ML-r2SCAN + spin-orbit coupling predicts that Ac4SeS3F4 [P63/mmc, no. 194] has a conduction-band spin-splitting coefficient α of 0.000 eV Å. ML-r2SCAN + spin-orbit coupling gives C7H18Cl2N4OPdS [P-1] a conduction-band spin-splitting coefficient α of 0.000 eV Å. ML-r2SCAN + spin-orbit coupling predicts that C3H4ICdN3S [P21/c, no. 14] has a conduction-band spin-splitting coefficient α of 0.000 eV Å. ML-r2SCAN + spin-orbit coupling predicts that CH3O3AsSn [P21/c, no. 14] has a conduction-band spin-splitting coefficient α of 0.000 eV Å. ML-r2SCAN + spin-orbit coupling gives RbTaNb2O8 [C2/c, no. 15] a conduction-band spin-splitting coefficient α of 0.000 eV Å. ML-r2SCAN + spin-orbit coupling predicts that TlYP2S6 [P21/c, no. 14] has a conduction-band spin-splitting coefficient α of 0.000 eV Å. ML-r2SCAN + spin-orbit coupling predicts that SnCl4·8H2O [C2/c, no. 15] has a conduction-band spin-splitting coefficient α of 0.000 eV Å. ML-r2SCAN + spin-orbit coupling gives Mg3Th2TiN6 [P-1, no. 2] a conduction-band spin-splitting coefficient α of 0.000 eV Å. ML-r2SCAN + spin-orbit coupling gives BaCaTl2Bi2W2O12 [R3] a conduction-band spin-splitting coefficient α of 0.785 eV Å. ML-r2SCAN + spin-orbit coupling gives P5H16C16O12 [P-1] a conduction-band spin-splitting coefficient α of 0.000 eV Å. ML-r2SCAN + spin-orbit coupling gives Nb2O5 [P2/m, no. 10] a conduction-band spin-splitting coefficient α of 0.000 eV Å. ML-r2SCAN + spin-orbit coupling gives Tb6NiI10 [P1, no. 1] a conduction-band spin-splitting coefficient α of 0.121 eV Å. ML-r2SCAN + spin-orbit coupling gives Ba2EuIO8 [Pc] a conduction-band spin-splitting coefficient α of 0.092 eV Å. ML-r2SCAN + spin-orbit coupling gives Ba2Zn2(PO4)2(SeO3) [P21/c] a conduction-band spin-splitting coefficient α of 0.000 eV Å. ML-r2SCAN + spin-orbit coupling gives Ga2HfO5 [Cc] a conduction-band spin-splitting coefficient α of 0.070 eV Å. ML-r2SCAN + spin-orbit coupling gives YAl3Te6 [P2/m, no. 10] a conduction-band spin-splitting coefficient α of 0.000 eV Å. ML-r2SCAN + spin-orbit coupling gives Cs2Al2S3F2 [C2/m, no. 12] a conduction-band spin-splitting coefficient α of 0.000 eV Å. ML-r2SCAN + spin-orbit coupling gives Ba3YInS6 [R-3c, no. 167] a conduction-band spin-splitting coefficient α of 0.000 eV Å. ML-r2SCAN + spin-orbit coupling predicts that C24H32N8O6Mo2 [P-1, no. 2] has a conduction-band spin-splitting coefficient α of 0.000 eV Å. ML-r2SCAN + spin-orbit coupling predicts that NaOH [P21/c, no. 14] has a conduction-band spin-splitting coefficient α of 0.000 eV Å. ML-r2SCAN + spin-orbit coupling gives Sr5Al2Sb6 [Pnma, no. 62] a conduction-band spin-splitting coefficient α of 0.000 eV Å. ML-r2SCAN + spin-orbit coupling gives Al3Ge10P3 [Pmm2, no. 25] a conduction-band spin-splitting coefficient α of 0.083 eV Å. ML-r2SCAN + spin-orbit coupling gives Sr4Ca7ZnH12O18 [Pmmm] a conduction-band spin-splitting coefficient α of 0.000 eV Å. ML-r2SCAN + spin-orbit coupling predicts that Fr2HgF4 [I4/mmm] has a conduction-band spin-splitting coefficient α of 0.000 eV Å.